# Machine-learning estimates for real and hypothetical materials (not calculations)

When the (021) surface of aluminium(II) oxide (AlO) (Pmmn, orthorhombic) is calculated with ML-DFT-PBEsol, the surface energy is 1.01 J/m2.
We ran ML-r2SCAN+rVV10 on amorphous Si₀.₆₁Ca₀.₃₉O₁.₁₅₁N₀.₃₀₆ (remark: a learned potential made the glass) and found that its Young's modulus is 89 GPa.
We ran ML-r2SCAN+rVV10 on the LuHCl bilayer (remark: this method failed a lab check) and found that its work of separation is 0.236 J/m².
We ran ML-r2SCAN+rVV10 on GaTe monolayer in contact with Co (101̄0) and found that its unrelaxed work of separation is 1.02 J/m².
We ran ML-r2SCAN+rVV10 with HSE06 band edges on the tetragonal SnO₂ (110)/orthorhombic GeAsSe (001) interface and found that its valence offset (film less substrate) is -2.41 eV.
When crystalline CdTi on amorphous Al₂O₃, with 4.5 O/nm² at the interface is calculated with ML-DFT (r2SCAN) (remark: a learned potential made the glass; this method failed a lab check), the effective work function is 3.94 eV.
We ran ML-r2SCAN on a learned potential's paths on Ca diffusion via vacancies in double perovskite tricalcium tellurate (ion charge: 2, path: the easiest) and found that its migration barrier is 1.30 eV.
We ran ML-r2SCAN with HSE06 band edges on a native N interstitial in zinc tetracyanidoborate (ZnB₂C₈N₈) (P3̄m1, trigonal) (growth conditions giving the lowest defect formation energy) (remark: further charges may be stable) and found that its formation energy with Fermi level in mid gap is 3.41 eV.